Mg₂CdSnSe₂S₂ [C2]
functional: ML-r²SCAN + spin-orbit coupling
conduction-band spin-splitting constant α: 0.2599 eV Å

Sc₂Ga₃N₅ [P6₃/mmc]
functional: ML-r²SCAN + spin-orbit coupling
conduction-band spin-splitting constant α: 0.0000 eV Å

BaSr₃Zr₂Ti₂S₁₂ [R3m]
functional: ML-r²SCAN + spin-orbit coupling
conduction-band spin-splitting constant α: 0.0694 eV Å

Rh₂TeSeF₂ [Cm]
functional: ML-r²SCAN + spin-orbit coupling
conduction-band spin-splitting constant α: 0.2457 eV Å

Ca5ZnCl12 [C2/m]
functional: ML-r²SCAN + spin-orbit coupling
conduction-band spin-splitting constant α: 0.0000 eV Å

C₁₇H₁₆N₂O₃ [P1̄]
functional: ML-r²SCAN + spin-orbit coupling
conduction-band spin-splitting constant α: 0.0000 eV Å

Tl₂Zr₃OF₁₂ [R3̄m]
functional: ML-r²SCAN + spin-orbit coupling
conduction-band spin-splitting constant α: 0.0000 eV Å

AgTi₂GaO₆ [C2/c]
functional: ML-r²SCAN + spin-orbit coupling
conduction-band spin-splitting constant α: 0.0000 eV Å

CaWMo₂S₄ [P1̄]
functional: ML-r²SCAN + spin-orbit coupling
conduction-band spin-splitting constant α: 0.0000 eV Å

K₄RuCl₄ [C2/c]
functional: ML-r²SCAN + spin-orbit coupling
conduction-band spin-splitting constant α: 0.0000 eV Å

CaZn₃Sn₄O₁₂ [Im3̄]
functional: ML-r²SCAN + spin-orbit coupling
conduction-band spin-splitting constant α: 0.0000 eV Å

C₁₂H₁₄CaN₈ [P2₁]
functional: ML-r²SCAN + spin-orbit coupling
conduction-band spin-splitting constant α: 0.0269 eV Å